Surrogate-model predictions

compound & symmetry & system & theory & remark & result \\
\hline
InGaZnO4 & P2/m & La_Ga-V_Ga pair, an ordered alloy & ML-predicted HSE06 & shallow levels aren't counted & location of ε(0/-2) above the valence band edge 1.76 eV \\
α-Al2O3 & - & C on the O site next to an extra, interstitial F atom & surrogate HSE06 & shallow levels aren't counted & +5/+3 charge-state transition energy above the VBM 1.2 eV \\
MgO & Fm-3m & nearest-neighbor pair of a Na atom at an interstitial site and a Ba atom occupying a Mg site & ML-HSE06 & - & binding energy with pair and constituents neutral 0.06 eV \\
4H-SiC & - & 1NN complex of Be occupying one Si site with one Co atom in an interstitial position & ML-predicted HSE06 & - & binding energy of the pair in charge state +1 2.62 eV \\
monoclinic HfO2 & - & C_O-P_Hf complex & ML-HSE06 & - & charge-neutral pair binding energy 3.72 eV \\
alpha-SnO & - & substitutional P on the O site in the first coordination shell of Be at a site normally held by Sn & ML-HSE06 & - & equilibrium binding energy at the conduction band's bottom 0.52 eV \\
β-Ga2O3 & - & interstitial Mn beside an extra, interstitial Li atom & surrogate HSE06 & shallow levels aren't counted & ε(+4/+3) − E_V 1.06 eV \\
α-quartz SiO2 & - & Na_Si-V_O complex & ML-predicted HSE06 & shallow levels aren't counted & location of ε(+3/+1) above the valence band edge 0.05 eV \\
wurtzite ZnO & P63mc & single O atom replacing Zn adjacent to Sn on the Zn sublattice & surrogate HSE06 & - & binding energy with pair and constituents neutral 2.6 eV \\
sinoite (Si2N2O) & - & nearest-neighbour pair of C on the O sublattice and one Mn atom in an interstitial position & surrogate HSE06 & - & binding energy with the Fermi level at the conduction band's bottom -0.23 eV \\
rutile TiO2 & - & extra C atom between lattice sites as a nearest neighbour of Ta occupying one Ti site & surrogate HSE06 & - & binding energy (positive if they attract) (Ta_Ti(+1) + C_i(0) → Ta_Ti–C_i(+1)) 0.17 eV \\
Ge & Fd-3m & silver migration by the interstitial mechanism, diamond-cubic, charge +2 & ML-estimated r2SCAN & - & migration barrier 0.43 eV \\
zinc-blende SiGe & F-43m & Sr on the Si sublattice immediately neighbouring Sc at a site normally held by Ge, an ordered alloy & estimated HSE06 & shallow levels aren't counted & location of ε(0/-1) above the valence band edge 0.24 eV \\
zinc-blende BAs & - & Br on As's site next to interstitial F & ML-predicted HSE06 & - & binding energy (positive if they attract) (Fermi level at the valence band's top) 0.72 eV \\
hafnon, HfSiO4 & - & B on Si's site next to C on O's site & estimated HSE06 & shallow levels aren't counted & transition level below conduction band (+1/0) 3.35 eV \\
Cu2O & Pn-3m & complex of manganese substituting for copper and phosphorus replacing an oxygen atom & ML-estimated HSE06 & - & binding energy (positive if they attract) (Mn_Cu(+1) + P_O(0) → Mn_Cu–P_O(+1)) 1.53 eV \\
rutile SnO2 & - & one Ca atom in place of a host Sn atom in the first coordination shell of a single C atom replacing Sn & ML-HSE06 & - & binding energy of the pair in charge state +2 1.67 eV \\
wurtzite GaN & - & Nb on Ga's site next to interstitial Ni & estimated HSE06 & shallow levels aren't counted & ε(+1/0) − E_V 2.58 eV \\
bixbyite In2O3 & - & first-neighbour pair formed by W substituting for In and Mo on the In sublattice & surrogate HSE06 & - & pair binding energy for a Fermi level at mid-gap -2.19 eV \\
silicon & - & C_i defect with the P-on-Si substitution as its nearest neighbour & surrogate HSE06 & - & complex binding energy for total charge -1 1.11 eV \\
diamond (C) & - & Pd_C-Ru_C pair & ML-estimated HSE06 & shallow levels aren't counted & E(0/-1) − E_VBM 4 eV \\
rhombohedral LaAlO3 & - & Lu in place of one La atom paired with a Cu atom at an interstitial site & ML-estimated HSE06 & shallow levels aren't counted & position of the +2/+1 level above the VBM 2.33 eV \\
WSe2 & P63/mmc & Ti migration by the interstitial mechanism, bulk 2H, charge +2 & ML-r2SCAN & - & migration barrier 1.58 eV \\
bulk 2H-WS2 & - & nearest-neighbor pair of Ti at a W site and O at a S site & surrogate HSE06 & - & energy lowering upon pairing, O_S(0) + Ti_W(-1) → O_S–Ti_W(-1) 0.37 eV \\
zinc-blende InP & F-43m & Mn at an interstitial site immediately neighbouring substitutional Mo on the In site & ML-predicted HSE06 & - & neutral binding energy 0.95 eV \\
tetragonal SrTiO3 & I4/mcm & one Fe atom in place of a host Ti atom in the first coordination shell of substitutional Ga on the Sr site & estimated HSE06 & shallow levels aren't counted & transition level above valence band (+1/0) 0.87 eV \\
Y2O3 & Ia-3 & W_int with charge +4, bixbyite & ML-estimated r2SCAN & - & diffusion barrier 2.14 eV \\
zinc-blende GaAs & - & N on the As site next to Ti in place of one Ga atom & estimated HSE06 & - & binding energy (positive if they attract) (N_As(0) + Ti_Ga(+1) → N_As–Ti_Ga(+1)) 0.04 eV \\
beta-Si3N4 & P63/m & titanium replacing a silicon atom beside tin substituting for silicon & ML-predicted HSE06 & - & binding energy, neutral complex from neutral partners -0.02 eV \\
zircon-type ZrSiO4 & - & nearest-neighbor pair of Ta on the Si site and a Ta_Si substitution & estimated HSE06 & shallow levels aren't counted & transition level above valence band (0/-1) 5.47 eV \\
HfZrO4 & Pc & nearest-neighbor pair of copper at a hafnium site and an aluminum atom occupying a hafnium site, an ordered alloy & ML-HSE06 & - & binding energy of the -1 complex 1.23 eV \\